Surrogate-model predictions

We ran ML-r2SCAN on the Y_C-V_C pair with charge -2 in SiC (space group P63mc) (4H) and found that its hopping barrier for long-range diffusion is 4.28 eV.